Estimated by a model fitted to DFT

film of Fm$\bar{3}$m Ar (110) on F$\bar{4}$3m TmNiSb (110); surrogate r²SCAN+rVV10; ideal work of separation 0.2 J/m^2
P4/mmm CoPt(101) on P4/mmm FePd(101); surrogate r²SCAN+rVV10; ideal work of separation 3.9 J/m^2
film of P4/mmm CoPt (001) on I4/mcm TlInSe$_2$ (100); surrogate r²SCAN+rVV10 (remark: this method failed a lab check: work of separation); ideal work of separation 1.9 J/m^2
Ta (110) deposited on TaN (10$\bar{1}$0) (tungsten carbide structure); surrogate r²SCAN+rVV10 (remark: this method has passed no lab check, and failed one on pairs that react); ideal work of separation 4.2 J/m^2
film of Fm$\bar{3}$m LaSe (100) on Pm$\bar{3}$m MgAg (110); surrogate r²SCAN+rVV10; ideal work of separation 1.1 J/m^2
Al (001) deposited on CoSi (001) (FeSi type); surrogate r²SCAN+rVV10 (remark: this method has passed no lab check, and failed one on pairs that react); ideal work of separation 2.8 J/m^2
film of Pm$\bar{3}$m BaNbO$_3$ (100) on Cmcm ZrGe$_2$ (010); surrogate r²SCAN+rVV10; ideal work of separation 2.2 J/m^2
Fm-3m PmPo(100) on C2/c Y2SiO5(10-1); surrogate r²SCAN+rVV10 (remark: this method failed a lab check: work of separation); ideal work of separation 1.1 J/m^2
film of Fm$\bar{3}$m Pb (111) on Pm$\bar{3}$m Sc$_3$InN (111); surrogate r²SCAN+rVV10; ideal work of separation 1.9 J/m^2
film of P$\bar{3}$m1 Ta$_2$C (10$\bar{1}$0) on Fm$\bar{3}$m ZrO$_2$ (111); surrogate r²SCAN+rVV10 (remark: this method failed a lab check: work of separation); ideal work of separation 2.4 J/m^2
film of I4/mmm TiH$_2$ (101) on R$\bar{3}$c TeO$_3$ (01$\bar{1}$2); surrogate r²SCAN+rVV10 (remark: this method failed a lab check: work of separation); ideal work of separation 5.5 J/m^2
Fd-3m LiZn(111) on Pnnm FeP2(010); surrogate r²SCAN+rVV10 (remark: this method failed a lab check: work of separation); ideal work of separation 1.5 J/m^2
Ru (0001) deposited on HfSiO$_4$ (101) (zircon type); surrogate r²SCAN+rVV10 (remark: this method failed a lab check: a work of adhesion's change between two substrates); ideal work of separation 1.4 J/m^2
film of P6$_2$22 CrSi$_2$ (10$\bar{1}$0) on P4$_2$/mnm MnO$_2$ (110); surrogate r²SCAN+rVV10; ideal work of separation 2.9 J/m^2
film of P6$_3$mc MoN (10$\bar{1}$1) on Fm$\bar{3}$m VH$_2$ (111); surrogate r²SCAN+rVV10; ideal work of separation 3.2 J/m^2
P63/mmc Ta3AlC2(0001) on P6/mmm NdGa2(10-11); surrogate r²SCAN+rVV10; ideal work of separation 3.4 J/m^2
film of Pm$\bar{3}$m CsCl (110) on I$\bar{4}$3m Li$_3$NbO$_4$ (110); surrogate r²SCAN+rVV10; ideal work of separation 0.6 J/m^2
film of P6/mmm YCo$_5$ (0001) on R$\bar{3}$c Ti$_2$O$_3$ (01$\bar{1}$2); surrogate r²SCAN+rVV10; ideal work of separation 2.4 J/m^2
Sr(001) on PdSi(011) (MnP structure); surrogate r²SCAN+rVV10 (remark: this method has passed no lab check, and failed one on pairs that react); ideal work of separation 2.1 J/m^2
film of Fm$\bar{3}$m Au (100) on P$\bar{6}$m2 ZrTe (10$\bar{1}$1); surrogate r²SCAN+rVV10; ideal work of separation 2.4 J/m^2
film of Im$\bar{3}$m Ra (100) on Fd$\bar{3}$m YRh$_2$ (110); surrogate r²SCAN+rVV10; ideal work of separation 1.8 J/m^2
film of P6$_3$/mmc NbSe$_2$ (0001) on I4/mmm TiAl$_3$ (001); surrogate r²SCAN+rVV10; ideal work of separation 2 J/m^2
P63mc CdS(11-20) on I41/a HfGeO4(001); surrogate r²SCAN+rVV10; ideal work of separation 0.6 J/m^2
P6/mmm ZrB2(0001) on P4/nmm CaHCl(001); surrogate r²SCAN+rVV10 (remark: this method failed a lab check: work of separation); ideal work of separation 0.5 J/m^2